Approximate values from a learned model for real and hypothetical materials (not calculations):

| Crystal | Space group | Case | Theory | Remark | ε(1+/0) − E_v [eV] |
|---|---|---|---|---|---|
| Cd2SeS | P-4m2 | F on S's site | ML-hybrid DFT (HSE06) | further charges may be stable | 1.8 |
| barium hafnium fluoride BaHfF6 | Cmme | F vacancy | ML-DD-RSH-CAM | further charges may be stable | 9.0 |
| silver indium sulfide AgIn5S8 | F-43m | Sr dopant on an Ag site | ML-hybrid DFT (HSE06) | further charges may be stable | 0.9 |
| Ca2In4As3P | P3m1 | P vacancy | ML-hybrid DFT (HSE06) | further charges may be stable | 0.1 |
| Ba3Ga2F12 | Pnnm | S on F's site | ML-hybrid DFT (HSE06) | further charges may be stable | 3.6 |
| Ra3S4Cl2 | C2/c | Ra vacancy | ML-r2SCAN+rVV10 with HSE06 band edges | further charges may be stable | 0.4 |
| calcium tin telluride Ca4Sn9Te13 | I4/m | Sm dopant on a Sn site | ML-hybrid DFT (HSE06) | further charges may be stable; 4f levels left out | 0.8 |
| AuAsO4 | C2/c | Se dopant on an As site | ML-DD-RSH-CAM | further charges may be stable | 3.3 |
| BaMg2As2 | P-3m1 | interstitial Mg | ML-DD-RSH-CAM | further charges may be stable | 1.8 |
| Ta2Ni3Se8 | Pbam | Ta vacancy | ML-r2SCAN with HSE06 band edges | further charges may be stable | 0.4 |
| Ga2TiBaTeSe5O4 | P-1 | Ti vacancy | ML-r2SCAN with HSE06 band edges | further charges may be stable | 0.4 |
| calcium tantalum oxide Ca4Ta2O9 | P21/c | Pm dopant on a Ca site | ML-r2SCAN with HSE06 band edges | further charges may be stable; 4f levels left out | 5.1 |